Estimates, from a fitted model

For each compound: ML-estimated highest zone-centre phonon frequency [meV]; ML-estimated shear modulus G [GPa]; ML-estimated volume per atom [Å^3]; ML-estimated formation enthalpy [eV/atom]; ML-estimated linear thermal expansion coefficient [10⁻⁶/K]
Pt0.74Zr0.26SiO4 is 123 70 11.81 -2.2 3.7
Ba6Co3Mo3W2S22 is 63.1 21.9 23.3 -1.3 15
Ta5Sn2C3 is 80.5 97 14.52 -0.53 7.9
Nd2ErAsO7 is 101 68 13.46 -3.2 8
PbGaBiO4 is 91.3 29.5 16.14 -1.5 10
CaIr0.6Rh0.4O3 is 83.9 64 11.28 -2.0 10
tetragonal Eu2Ge2O7 (P41212, no. 92) is 106 47.8 13.62 -2.7 6.1
Cd2HgSe3 is 24.5 15.8 28.2 -0.55 3.4
Cs3V2O9 is 121 10.5 19.42 -1.9 35
I41/a Ba0.5Sr0.5WO4 is 113 31.3 15.52 -2.8 11
C2Pb is 138 56 15.30 0.78 8
Ba2Mn0.111Ni0.25Te0.9Fe0.629O6 is 93.1 56 13.76 -2.3 11
ZnMg(SiO3)2 is 131 77 10.25 -2.9 7.8
Sr2Fe0.63Ni0.37TeO6 is 94.0 60 12.46 -2.3 10
Ga4Y2O9 is 94.7 88 11.46 -2.9 7.8
MoN2 is 119 186 9.72 -0.25 5.0
Tl3PO4 is 119 9.4 19.19 -1.6 25
benitoite-type BaTi(GeO3)3 is 116 46.1 14.20 -2.4 3.4
FeBrCl is 39.2 12.1 23.9 -1.0 21
BaNa3In9CuS17 is 44.2 23.3 22.4 -1.0 17
ZrBr0.056NCl0.644 is 85.6 41.3 16.61 -2.0 11
Y14C3S6Br3N13 is 179 34.6 18.14 -1.8 11
TmAsS4 is 54.5 19.3 23.1 -1.0 12
Cs3Rb3Li3Pt3N7 is 121 15.1 21.5 -0.32 25
CsGaO2 is 91.0 29.7 18.28 -2.1 14
Ge9F26 is 79.9 15.4 14.56 -2.4 23
Ce2GeWSe2S5 is 50.8 27.3 23.3 -1.4 10
hexagonal Al0.64In0.13Ga0.0575B0.1725N (P63mc, no. 186) is 125 112 10.51 -1.2 4.8
BCrO4 is 154 32.9 11.58 -2.0 16
F2 is 137 3.52 15.15 -0.22 44
rhombohedral BaTl2Se2O8 (R-3m, no. 166) is 103 16.4 16.83 -1.4 25
monoclinic Mn3Br2O (P21/c, no. 14) is 58.7 18.4 20.8 -1.2 20